Estimates for ideal, clean interfaces

surrogate r2SCAN+rVV10 predicts that Pm-3m CoAl(110) on Amm2 BaTiO3(100) (remark: this method failed a lab check: work of separation) has a work of separation W_sep of 2 J m⁻². surrogate r2SCAN+rVV10 predicts that LaRh2(111) [Fd-3m] on CoSn(0001) [P6/mmm] has a work of separation W_sep of 3.4 J m⁻². surrogate r2SCAN+rVV10 gives Cu3Au(111)/Na2O(111) (antifluorite structure) (remark: this method failed a lab check: a work of adhesion's change between two substrates) a work of separation W_sep of 0.6 J m⁻². surrogate r2SCAN+rVV10 gives P4/mmm MnPt(101) on P63/mmc SrAgP(10-10) (remark: this method failed a lab check: work of separation) a work of separation W_sep of 1.6 J m⁻².